Neural-network predictions for possibly hypothetical materials (not first-principles results).

Task: estimate the ML-r²SCAN+rVV10 result for the O_Mo + Mo_O antisite pair in MoO2 (space group #15) (charge: 0).
Answer: energy required to interchange two atoms on nearby lattice sites 10.31 eV

Task: estimate the ML-r²SCAN+rVV10 with HSE06 band edges result for the lead(111)/lanthanum oxybromide (001) interface.
Answer: n-type Schottky barrier 1.25 eV

Q: What does ML-r2SCAN give for KFeS2 (space group #15) (at 300 K)?
A: The lattice thermal conductivity without isotope scattering is 1.61 W/mK.

Task: estimate the ML-r2SCAN result for the (11-22) surface of BaGe2 (space group P-3m1).
Answer: vacuum work function 3.12 eV

Task: estimate the ML-r²SCAN+U result for a neutral Mn vacancy (VMn) in Mn4Fe10O21 (space group #15) (Mn-rich).
Answer: formation enthalpy 4.80 eV

Q: What does ML-r2SCAN give for the ScNi–6H-SiC(0001) interface?
A: The interface energy E_int is 1.13 J m-2.

Q: What does ML-HSE06 + spin-orbit coupling give for the interface of gallium arsenide with InxGa1−xP (x = 0.625), strained to In0.125Ga0.875As (001) (remark: this method failed a lab check)?
A: The barrier height for holes going from GaAs to In0.625Ga0.375P is 0.46 eV.

Q: What does ML-r2SCAN give for BaCo2Ga2 (space group #70)?
A: The shear modulus G is 28.2 GPa.

Q: What does ML-PBEsol give for the (10-11) surface of Bi12Mo9WO32 (space group P3)?
A: The surface formation energy is 0.76 J m-2.

Q: What does ML-r²SCAN+rVV10 give for Zr3Si2 (111) (space group #127)?
A: The vacuum work function is 4.10 eV.

Q: What does ML-r²SCAN+D3 give for amorphous Ge37Sb21Te33S9 (remark: a learned potential made the glass)?
A: The per-atom formation energy is 0.03 eV atom⁻¹.

Q: What does ML-r2SCAN give for VTc4Cu3 (211) (space group #140)?
A: The vacuum work function is 4.54 eV.

Task: estimate the ML-r²SCAN+rVV10 with HSE06 band edges result for hexagonal carbon(0001) deposited on monoclinic strontium dialuminate (100) (remark: this method failed a lab check).
Answer: n-type Schottky barrier 3.54 eV

Task: estimate the ML-r²SCAN with HSE06's shift result for amorphous 71Al2O3·29Bi2O3 (remark: a learned potential made the glass; this method failed a lab check).
Answer: predicted Tauc gap 4.00 eV

Task: estimate the ML-r²SCAN with HSE06 band edges result for substitutional Ce on the Ge site in TlAlGeS3 (space group P21/m, no. 11) (in the growth environment that most promotes this defect) (remark: further charges may be stable).
Answer: formation energy (E_F = E_g/2) 2.59 eV

Task: estimate the ML-r2SCAN result for Ti3Ge2N2 (space group P-3m1).
Answer: shear modulus G 97 GPa

Task: estimate the ML-PBEsol result for the (11-20) surface of YAg4In (space group P-6m2).
Answer: surface formation energy 1.10 J m-2

Task: estimate the ML-r²SCAN with HSE06 band edges result for the CoGa3–silicon(001) interface, with Mg segregation (remark: this method failed a lab check).
Answer: n-type Schottky barrier 0.42 eV

Task: estimate the ML-HSE06 + spin-orbit coupling result for the interface of gallium antimonide with Ga0.25Al0.75As0.875Sb0.125, strained to InAs (110) (remark: this method failed a lab check).
Answer: barrier height for holes going from GaSb to Ga0.25Al0.75As0.875Sb0.125 0.66 eV

Q: What does ML-r²SCAN+rVV10 give for Y2AgSb4 (201) (space group #115)?
A: The vacuum work function is 4.45 eV.

Task: estimate the ML-HSE06 + spin-orbit coupling result for the interface of AlxGa1−xAs (x = 0.1875) with InxGa1−xAs (x = 0.875), strained to AlAs0.5625Sb0.4375 (001) (remark: this method failed a lab check).
Answer: barrier height for holes going from Al0.1875Ga0.8125As to In0.875Ga0.125As -0.05 eV

Q: What does ML-r²SCAN with HSE06's shift give for amorphous 54.7ZrO2·16.3Ta2O5·23.3HfO2·5.8SrO (remark: a learned potential made the glass; this method failed a lab check)?
A: The predicted Tauc gap is 4.93 eV.

Q: What does ML-r²SCAN+rVV10 give for Pd2P2O7 (11-1) (space group #15)?
A: The ionization energy is 7.07 eV.

Q: What does ML-r2SCAN give for the (112) surface of PdMo (space group Cmmm)?
A: The surface formation energy is 2.26 J m-2.

Task: estimate the ML model of a learned potential result for amorphous Si0.86Mg0.14O1.447N0.276.
Answer: specific mass 2.45 g/cm³

Q: What does ML-r²SCAN with HSE06 band edges give for the iron–4H-SiC(0001) interface (remark: this method failed a lab check)?
A: The n-type Schottky barrier is 1.37 eV.

Q: What does ML-r2SCAN give for dilute-limit Ir incorporation in Cu (space group #225)?
A: The solution energy referenced to the solute's elemental chemical potential is 0.34 eV.

Q: What does ML-r²SCAN+rVV10 give for fcc aluminum(111) on top of bcc tantalum(110) (remark: this method failed a lab check)?
A: The ideal work of separation is 3.81 J m-2.

Task: estimate the ML-r2SCAN result for Ba3Zr on amorphous HfO2 (remark: a learned potential made the glass).
Answer: unrelaxed W_ad 2.60 J m-2

Q: What does ML-r2SCAN give for KMn2FeO6 (11-20) (space group #160)?
A: The surface formation energy is 1.10 J m-2.

Q: What does ML-r2SCAN give for the LaZn–AlGaSb2(110) interface?
A: The interface energy E_int is -1.22 J m-2.

Q: What does ML-r2SCAN give for NbIr3 on c-BN(110)?
A: The interface energy E_int is 4.18 J m-2.